We used a machine-learned model to estimate what the named method would give for every value below; these are not calculations or measurements. Some random noise has been added.

Our ML-predicted DFT-r2SCAN estimate of the energy of segregation (dopant at the optimal interface site minus dopant in the semiconductor) for one Sc atom in an interstitial position in the interfacial region of amorphous TaYO4/Si(001) (remark: an idealized interface; a learned potential made the glass) is -2.9 eV.
The ML-predicted DFT-r2SCAN functional places the interface segregation energy for substitutional Zn on the Si site placed at the V3Si-on-SiGe(110) interface (remark: an idealized interface) at about -0.74 eV.
The ML-predicted DFT-r2SCAN data give the bulk-to-interface segregation energy for substitutional Ga located at the Ge(110)/Ti3Au boundary (remark: an idealized interface) as -0.54 eV.
For an interface between TiSi and SiGe(001) containing the In-on-Si substitution (remark: an idealized interface), ML-predicted DFT-r2SCAN gives the segregation energy (best interface site versus semiconductor bulk, negative values favour pile-up) as -0.81 eV.
For reference, the ML-predicted DFT-r2SCAN segregation energy for a single S interstitial at the junction of amorphous Sc0.9Al0.1O1.5 and Si(001) (remark: an idealized interface; a learned potential made the glass) is -2.4 eV.
System: Sn at a site normally held by Si placed at the Ca5Ge3 (relaxed from COD 1525750)-on-Si(110) interface (remark: an idealized interface); functional: ML-predicted DFT-r2SCAN; interfacial dopant segregation energy: about -0.6 eV.
Result for an interstitial Ag atom at an interface site in the MgGa2/Si(111) stack (remark: an idealized interface), ML-predicted DFT-r2SCAN level, dopant segregation energy (positive if the dopant prefers the semiconductor interior to every interface site): about -3.0 eV.
In this work, the solute segregation energy (energy with the dopant at its preferred interface site less that with it in the semiconductor) for an extra H atom between lattice sites where W (bcc) meets Si(111) (remark: an idealized interface) at the ML-predicted DFT-r2SCAN level is -1.5 eV.
Within the ML-predicted DFT-r2SCAN approximation, the interfacial segregation energy for the Sc_i defect sitting between the NiZn film and the Si(001) surface (remark: an idealized interface) takes the value -2.74 eV.
Turning to substitutional B at the interface of MoAl5 on Si(111) (remark: an idealized interface), the ML-predicted DFT-r2SCAN interfacial segregation energy (energy at the preferred interface site, taking the semiconductor interior as zero) amounts to about -0.1 eV.
